{"formula": "amorphous SiYBON (24.5 at.% Si, 14.7 at.% Y, 1.6 at.% B, 30.1 at.% O and 29 at.% N)", "xc": "ML-r²SCAN+rVV10", "remark": "a learned potential made the glass", "formation energy per atom [eV per atom]": -2.3}
{"formula": "amorphous Al57Nb22Si21 oxide", "xc": "ML-r²SCAN+rVV10", "remark": "a learned potential made the glass", "formation energy per atom [eV per atom]": -3.0}
{"formula": "amorphous Te-S-Ge (19 at.% S and 4 at.% Ge, balance Te)", "xc": "ML-r²SCAN+rVV10", "remark": "a learned potential made the glass", "formation energy per atom [eV per atom]": 0.1}
{"formula": "amorphous La–Hf–Zr–O–N (15.7 at.% La, 13.9 at.% Hf, 7 at.% Zr, 59.6 at.% O and 3.8 at.% N)", "xc": "ML-r²SCAN+rVV10", "remark": "a learned potential made the glass", "formation energy per atom [eV per atom]": -3.6}
{"formula": "amorphous Zr₇N₃", "xc": "ML-r²SCAN", "remark": "a learned potential made the glass", "formation energy per atom [eV per atom]": -1.0}
{"formula": "amorphous In17Ge22Sn7Se54", "xc": "ML-r²SCAN+rVV10", "remark": "a learned potential made the glass", "formation energy per atom [eV per atom]": -0.3}
{"formula": "amorphous scandium lithium oxide (Sc₀.₉₁Li₀.₀₉O₁.₄₁)", "xc": "ML-r²SCAN+rVV10", "remark": "a learned potential made the glass", "formation energy per atom [eV per atom]": -3.7}
{"formula": "amorphous hafnium tantalum silicon oxide (Ta/(Hf+Ta+Si) = 0.17, Si/(Hf+Ta+Si) = 0.17)", "xc": "ML-r²SCAN+rVV10", "remark": "a learned potential made the glass", "formation energy per atom [eV per atom]": -3.5}
{"formula": "W-La glass (21 at.% La, balance W)", "xc": "ML-r²SCAN", "remark": "a learned potential made the glass", "formation energy per atom [eV per atom]": 0.5}
{"formula": "amorphous aluminum silicon phosphorus oxide (Si/(Al+Si+P) = 0.19, P/(Al+Si+P) = 0.06)", "xc": "ML-r²SCAN+rVV10", "remark": "a learned potential made the glass", "formation energy per atom [eV per atom]": -3.1}
{"formula": "amorphous Zr46Ti14Hf40", "xc": "ML-r²SCAN", "remark": "a learned potential made the glass", "formation energy per atom [eV per atom]": 0.1}
{"formula": "amorphous Ge-Sb-S-Se (35 at.% Sb, 17 at.% S and 13 at.% Se, balance Ge)", "xc": "ML-r²SCAN+rVV10", "remark": "a learned potential made the glass", "formation energy per atom [eV per atom]": 0.0}